These calculated values have been blurred a little, so none is exact.

Our approximate HSE06 estimate of the metastable (0/-1) thermodynamic transition level above the valence band edge for the V_O–Si_Y pair in bixbyite Y₂O₃ is 4.33 eV.
For the V_Y–Ge_Y pair in cubic Y₂O₃ (remark: Ge_Y–v_Y(-4) may not be converged), the metastable (-3/-4) thermodynamic transition level above the valence band edge at the approximate r2SCAN level of theory is about 3.86 eV.
Result for the Ga_Cd–Cl_Te pair in sphalerite-type CdTe, approximate HSE06 level, metastable (+1/0) thermodynamic transition level above the valence band edge: 1.1 eV.
The approximate HSE06 number for the metastable (0/-1) thermodynamic transition level above the valence band edge of the Hᵢ–N_O pair in hexagonal La₂O₃ (P3̄m1, No. 164) is 5.0 eV.
